At the ML-r2SCAN+U level, BaFeRuO5 (P-1) shows a hole density-of-states effective mass of 5.4 m_e.
At the ML-r2SCAN+rVV10 level, BeAl2Se4 (I-4) shows a hole density-of-states effective mass of 3.38 m_e.
According to ML-r2SCAN+rVV10, MgSO4·5H2O (P-1) has a hole density-of-states effective mass of 14.0 m_e.
At the ML-r2SCAN meta-GGA level, Ba4NpN5 (I4) shows a hole density-of-states effective mass of 3.05 m_e.
According to ML-r2SCAN+rVV10, C7H5FO3 (P2_1/c) has a hole density-of-states effective mass of 8.3 m_e.
At the ML-r2SCAN+U level, BiMn2VO6 (R3) shows a hole density-of-states effective mass of 5.7 m_e.
At the ML-r2SCAN+rVV10 level, Tl2SI4 (I4/mmm) shows a hole density-of-states effective mass of 3.27 m_e.
At the ML-r2SCAN meta-GGA level, LaO2F (C2/m) shows a hole density-of-states effective mass of 5.7 m_e.
At the ML-r2SCAN+rVV10 level, AlGe4Se6 (P1) shows a hole density-of-states effective mass of 2.24 m_e.
At the ML-r2SCAN meta-GGA level, Sc2Zr8O19 (P-4m2) shows a hole density-of-states effective mass of 4.6 m_e.
At the ML-r2SCAN+rVV10 level, PbLiBrCl2 (P2_1/m) shows a hole density-of-states effective mass of 4.1 m_e.
According to ML-r2SCAN meta-GGA, Cu2Ti3As6TeO24 (R3) has a hole density-of-states effective mass of 25.5 m_e.
According to ML-r2SCAN meta-GGA, Ac2Hg3O6 (C2/m) has a hole density-of-states effective mass of 4.6 m_e.
According to ML-r2SCAN meta-GGA, C26H18N4 (Imm2) has a hole density-of-states effective mass of 7.0 m_e.
According to ML-r2SCAN+U, AgCoTeSe6 (Cc) has a hole density-of-states effective mass of 1.88 m_e.
According to ML-r2SCAN+rVV10, Ba3AsN (P63/mmc) has a hole density-of-states effective mass of 0.50 m_e.
According to ML-r2SCAN+rVV10, Rb4P2S6 (P2_1/c) has a hole density-of-states effective mass of 5.5 m_e.
At the ML-r2SCAN+U level, NbTiO5 (C2/c) shows a hole density-of-states effective mass of 4.4 m_e.
At the ML-r2SCAN meta-GGA level, K3BS3 (P2_1/c) shows a hole density-of-states effective mass of 6.2 m_e.
According to ML-r2SCAN meta-GGA, Rb2LiCuH4 (Fddd) has a hole density-of-states effective mass of 6.4 m_e.
According to ML-r2SCAN+U, BaMgCo4O8 (I-4) has a hole density-of-states effective mass of 7.0 m_e.
At the ML-r2SCAN+rVV10 level, NaInPaCl6 (Amm2) shows a hole density-of-states effective mass of 20.2 m_e.
According to ML-r2SCAN+rVV10, Rb2TlAgCl6 (R3) has a hole density-of-states effective mass of 3.28 m_e.
At the ML-r2SCAN meta-GGA level, TlBaZrF7 (Cmcm) shows a hole density-of-states effective mass of 9.0 m_e.
At the ML-r2SCAN+rVV10 level, Li2Cu2VBr6 (C2/m) shows a hole density-of-states effective mass of 6.5 m_e.
At the ML-r2SCAN+rVV10 level, ScBiH38C24O12 (P2_1/m) shows a hole density-of-states effective mass of 6.2 m_e.
At the ML-r2SCAN meta-GGA level, CsCaH3 (Pm-3m) shows a hole density-of-states effective mass of 3.73 m_e.
According to ML-r2SCAN+rVV10, NaCaLaCl6 (P312) has a hole density-of-states effective mass of 5.5 m_e.
According to ML-r2SCAN meta-GGA, cryolite-type Na3InF6 has a hole density-of-states effective mass of 21.8 m_e.
According to ML-r2SCAN+U+rVV10, NaTl2VCl5 (Immm) has a hole density-of-states effective mass of 14.7 m_e.
At the ML-r2SCAN+U+rVV10 level, TlRbCd2Br8 (P-1) shows a hole density-of-states effective mass of 5.8 m_e.
According to ML-r2SCAN+rVV10, C8H12ClN3O (P-1) has a hole density-of-states effective mass of 8.2 m_e.